{"compound": "Ta(110) on Ti-ended CaTiO3(010) (orthorhombic perovskite structure)", "method": "ML-r2SCAN+rVV10", "remark": "this method failed a lab check", "separation work [J/m²]": 2.58}
{"compound": "CsFH2Sr", "space_group": "P4/mmm", "method": "ML-r2SCAN", "electron effective mass m* [mₑ]": 0.52}
{"compound": "Ta2B/Ge(001) interface", "method": "ML-r2SCAN with HSE06 band edges", "remark": "this method failed a lab check", "electron injection barrier [eV]": 0.51}
{"compound": "(010) BaHg2I2Tl surface", "space_group": "F222", "method": "an ML model of the study of adsorption in HSE06 (starting from r2SCAN+rVV10's structures)", "ΔE_ads(CO) at the HSE06 level [eV]": -0.04}
{"compound": "a-C61H39 (mass density 1.821 g cm⁻³)", "method": "ML-r2SCAN+rVV10", "remark": "a learned potential made the glass", "elastic modulus (E) [GPa]": 120}
{"compound": "NiAl(110) on corundum-type Ga2O3(11−20)", "method": "ML-r2SCAN+rVV10", "remark": "this method failed a lab check", "separation work [J/m²]": 1.66}
{"compound": "CdNa2S4Sn", "space_group": "Pc", "system": "N-on-S substitution", "method": "ML-HSE06", "remark": "further charges may be stable", "transition level ε(0/-1) measured from the VBM [eV]": 1.53}
{"compound": "(100) CsHgNaTe2 surface", "space_group": "I-4m2", "method": "ML-r2SCAN", "IP [eV]": 4.68}
{"compound": "(100) Mg2Pd surface", "space_group": "I4_1/amd", "method": "ML-PBEsol", "E_vac − EF [eV]": 3.82}
{"compound": "Al6La4MnPt2", "space_group": "I4/mmm", "method": "ML-r2SCAN", "compression modulus [GPa]": 74}
{"compound": "(001) FrS8Sc5 surface", "space_group": "C2/m", "method": "ML-r2SCAN", "energy of hydrogen adsorption with the regularized-restored SCAN (r²SCAN) functional [eV]": 0.95}
{"compound": "Mo(110) on CaO(001)", "method": "ML-r2SCAN+rVV10", "remark": "this method failed a lab check", "separation work [J/m²]": 1.07}